Predictions of a model fitted to DFT for known or invented materials (not calculations)

| crystal | symmetry | method | remark | predicted electronic band gap [eV] |
|---|---|---|---|---|
| GdY3HfSb2O13 | P-31c | ML-r²SCAN | - | 4.05 |
| yttrium indium oxide | Pnma | ML-r2SCANh | - | 4.26 |
| LuPd4Al8 | I4/mmm | ML-r²SCAN | - | 0.00 |
| AgInGa14O24 | P1 | ML-r²SCAN | - | 0.76 |
| Ba8InGe2 | C2/m | ML-r²SCAN | - | 0.00 |
| MgIrF6 | P312 | ML-r²SCAN | - | 0.46 |
| AcTiMnV2CuO11 | R3m | ML-r2SCAN+U | - | 0.40 |
| Ta12Fe3Sn2Se6S20 | P4mm | ML-r²SCAN | - | 0.00 |
| KBe16Sb5O28 | R3 | ML-r²SCAN | - | 3.71 |
| Ba11CoW6O25 | P6_3/mmc | ML-r2SCAN+U | - | 0.79 |
| C12H13ClN2O4 | P2_1 | ML-r2SCAN+rVV10 | - | 3.12 |
| TiZnHg3Pd10Au2 | Pmm2 | ML-r²SCAN | - | 0.00 |
| lithium neodymium tetraphosphate | C2/c | ML-r²SCAN | 4f levels left out | 6.75 |
| Sc6Cd5 | Immm | ML-r²SCAN | - | 0.00 |
| Sc3GaN | Cmcm | ML-r²SCAN | - | 0.00 |
| Pd2V5 | R-3m | ML-GGA-PBEsol | - | 0.00 |